Note: every value here is a machine-learned estimate of the named method's result; none was calculated or measured. Some random noise has been added.

What does surrogate HSE06 hybrid DFT give for the attachment energy (one extra neutral interstitial joining a neutral cluster, positive if bound) of an extra Hf atom between lattice sites added to the vacancy-dopant cluster N3V in diamond-cubic germanium (Fd-3m, No. 227)? 4.6 eV.
With exchange and correlation described by surrogate HSE06 hybrid DFT, the association energy for neutral defects (positive = bound) for Cr on Si's site next to Na on Si's site in diamond cubic Si (Fd-3m) is about 1.45 eV.
Estimated binding energy (positive if they attract) (between neutral defects) for the Li-H pair (Li(i)–H(i)) in zinc-blende Si0.5Ge0.5 (No. 216, compositionally ordered alloy) (surrogate HSE06 hybrid DFT): 1.0 eV.
The surrogate HSE06 hybrid DFT data give the interstitial trapping energy (energy before capture minus energy after, neutral charge states throughout) for a vacant site bordered by two In in substitutional positions in Ge after capturing the Zr_i defect as about 2.2 eV.
The surrogate HSE06 hybrid DFT prediction for the complex binding energy (neutral pair from neutral constituents, energy cost of separating the pair) of the Fe_{Si}–Co_{Si} pair in diamond cubic silicon (Fd3̄m) is 0.9 eV.
For the E_bind (energy released on pairing) for neutral defects of the (Zn(Si)–Pt(Si)) defect complex in zinc blende Si₀.₅Ge₀.₅ (an ordered alloy), surrogate HSE06 hybrid DFT yields 0.42 eV.
According to surrogate HSE06 hybrid DFT, the binding energy (positive if they attract) (between neutral defects) for C on Si's site next to Cr on Si's site in diamond cubic Si (Fd-3m) equals 0.7 eV.
Surrogate HSE06 hybrid DFT predicts the binding energy (positive means attraction) for neutral pair from neutral constituents for the $\mathrm{Co_{i}}$–$\mathrm{Ag_{Si}}$ complex in silicon-I to be 1.24 eV.
In surrogate HSE06 hybrid DFT, the total binding energy (fully separated minus clustered, neutral charge states throughout) associated with a vacant site bordered by one Se and three Te in substitutional positions in diamond-cubic Ge (Fd-3m) is 9.0 eV.
Surrogate HSE06 hybrid DFT | the Sc–Re complex (Sc_Si–Re_Si) in zinc-blende Si0.5Ge0.5 (an ordered alloy) | association energy for neutral pair from neutral constituents (positive means attraction) | 0.5 eV
Question: For Ni on Si's site next to S on Si's site in diamond cubic Si (Fd-3m), what is the pairing energy (neutral defects, isolated defects minus complex) in surrogate HSE06 hybrid DFT? Answer: 1.9 eV.
System: a Ti-vacancy complex in diamond cubic Si; functional: surrogate HSE06 hybrid DFT; E_bind for neutral pair from neutral constituents (positive if bound): 2.85 eV.
Entry for the Nb–B complex (Nb$_{Ge}$–B$_{i}$) in Ge (germanium): surrogate HSE06 hybrid DFT binding energy (positive if they attract) (between neutral defects) = 1.93 eV.
Property: E_b (isolated defects minus complex) for neutral defects; system: As on Si's site next to Fe on Si's site in diamond cubic Si (Fd-3m); surrogate HSE06 hybrid DFT value: about 1.44 eV.
Result for Y on Ge's site next to interstitial Cu in diamond-cubic Ge (Fd-3m), surrogate HSE06 hybrid DFT level, E$_{b}$ for neutral pair from neutral constituents (energy cost of separating the pair): 2.81 eV.
For a sodium substitutional on germanium complexed with a hydrogen substitutional on silicon (NaGe–HSi) in zinc-blende SiGe (atomically ordered alloy), the binding energy Eb (neutral pair from neutral constituents, isolated defects minus complex) expected from surrogate HSE06 hybrid DFT is 2.78 eV.
The surrogate HSE06 hybrid DFT functional places the association energy for neutral defects (positive if bound) for the Bi(Si)-Mn(i) associate in zinc-blende SiGe (an ordered alloy) at -0.17 eV.
